Estimates for ideal, clean interfaces

the orthorhombic VB(010)/cubic ZnSe(110) interface was studied in ML-r²SCAN+rVV10 (remark: this method failed a lab check: work of separation), where its separation work equals 2.27 J/m^2. Within ML-r²SCAN+rVV10, P21/m Pt6Si5(001) on I41/amd ScVO4(100) (remark: this method failed a lab check: work of separation) is found to have a separation work of 1.07 J/m^2. Within ML-r²SCAN+rVV10, the cubic YPo(100)/tetragonal MnIr(101) interface is found to have a separation work of 2.48 J/m^2. Within ML-r²SCAN+rVV10, the Zr(0001)/C(110) (diamond type) interface (remark: this method failed its lab check) is found to have an ideal work of separation (W_sep) of 5.66 J/m^2. the orthorhombic Nb₂C(100)/orthorhombic CsCuO(010) interface was studied in ML-r²SCAN+rVV10 (remark: this method failed a lab check: work of separation), where its separation work equals 1.48 J/m^2. Within ML-r²SCAN+rVV10, Fm-3m TaC(100) on P63/mmc MnBi(10-10) is found to have a separation work of 0.75 J/m^2. the cubic NdSe(100)/hexagonal InGaO₃(11-20) interface was studied in ML-r²SCAN+rVV10 (remark: this method failed a lab check: work of separation), where its separation work equals 2.31 J/m^2. the cubic NbRuSb(110)/tetragonal GeO₂(110) interface was studied in ML-r²SCAN+rVV10, where its separation work equals 1.88 J/m^2. the Au(001)/Si-ended A15-structured V₃Si(111) interface was studied in ML-r²SCAN+rVV10 (remark: this method has passed no lab check, and failed one on pairs that react), where its ideal work of separation (W_sep) equals 3.25 J/m^2. Within ML-r²SCAN+rVV10, Fm-3m Ag(110) on Fm-3m Ca(100) is found to have a separation work of 1.76 J/m^2. the cubic SiC₂N₄(100)/chalcopyrite AgInTe₂(001) interface was studied in ML-r²SCAN+rVV10, where its separation work equals 1.55 J/m^2. the hexagonal Hf(10-11)/body-centered tetragonal In(101) interface was studied in ML-r²SCAN+rVV10, where its separation work equals 2.82 J/m^2. the tetragonal PrSF(001)/cubic PbTiO₃(100) interface was studied in ML-r²SCAN+rVV10, where its separation work equals 1.17 J/m^2. Within ML-r²SCAN+rVV10, the hexagonal YCu₅(10-10)/TaN(10-10) [P-6m2] interface is found to have a separation work of 2.54 J/m^2. the CaCu5-type ThIr₅(11-21)/triclinic Ca₂V₂O₇(001) interface was studied in ML-r²SCAN+rVV10 (remark: this method failed a lab check: work of separation), where its separation work equals 2.03 J/m^2. the hexagonal Zr₅Al₃C(0001)/hexagonal YGa₂(11-20) interface was studied in ML-r²SCAN+rVV10, where its separation work equals 3.03 J/m^2. Fm-3m Co2MnGa(110) on Fm-3m AcH2(111) was studied in ML-r²SCAN+rVV10, where its separation work equals 2.06 J/m^2. Within ML-r²SCAN+rVV10, the orthorhombic YGe(111)/tetragonal Ti₂N(110) interface is found to have a separation work of 2.66 J/m^2. Within ML-r²SCAN+rVV10, the cubic Rb₂O(111)/hexagonal MoTe₂(0001) interface is found to have a separation work of 0.33 J/m^2. the cubic YH₂(110)/fcc Co(111) interface was studied in ML-r²SCAN+rVV10, where its separation work equals 2.12 J/m^2. the orthorhombic NiSi(111)/rhombohedral CdCN₂(11-20) interface was studied in ML-r²SCAN+rVV10 (remark: this method failed a lab check: work of separation), where its separation work equals 1.37 J/m^2. R-3c Ga2O3(01-12) on R-3 MgPSe3(0001) was studied in ML-r²SCAN+rVV10, where its separation work equals 0.36 J/m^2. Within ML-r²SCAN+rVV10, the Ni(001)/O-ended delafossite-structured PdCoO₂(0001) interface (remark: this method has passed no lab check, and failed one on pairs that react) is found to have an ideal work of separation (W_sep) of 4.23 J/m^2. Within ML-r²SCAN+rVV10, the C15 YNi₂(111)/B2 VTc(111) interface is found to have a separation work of 3.84 J/m^2.